Surrogate-model predictions

| Compound | Case | Theory | Remark | Result |
|---|---|---|---|---|
| bixbyite Sc2O3 | Cd_Sc substitution next to chlorine substituting for oxygen | surrogate HSE06 | shallow levels aren't counted | (0/-1) level measured from the valence band maximum 5.4 eV |
| cubic ZnSe | 1NN complex of a single Li atom replacing Zn with substitutional Nb on the Zn site | surrogate HSE06 | shallow levels aren't counted | E(0/-1) − E_VBM 2.29 eV |
| rutile GeO2 | N replacing an O atom beside substitutional C on the O sublattice | ML-predicted HSE06 | shallow levels aren't counted | ε(+1/0) referenced to the valence band edge 2.69 eV |
| 4H-SiC | nearest-neighbour pair of substitutional Si on the C site and the Te-on-Si substitution | ML-HSE06 | shallow levels aren't counted | position of the +1/0 level above the VBM 2.29 eV |
| tetragonal SrTiO3 | Fe substituting for Ti adjacent to substitutional Sc on the Sr site | ML-estimated HSE06 | shallow levels aren't counted | 0/-1 thermodynamic level (from VBM) 3.05 eV |
| β-Si3N4 | Nb_Si-Ti_Si pair | estimated HSE06 | shallow levels aren't counted | (-2/-3) level measured from the valence band maximum 5.63 eV |
| wurtzite ZnO | one S atom in place of a host O atom paired with Cr at an interstitial site at nearest-neighbour distance | ML-HSE06 | shallow levels aren't counted | +1/0 ionization level above the VBM 2.38 eV |
| SiGe, ordered as zinc blende (the real alloy is random) | carbon replacing a germanium atom paired with a Mg_Si substitution | estimated HSE06 | shallow levels aren't counted | transition level above valence band (-1/-2) 0.4 eV |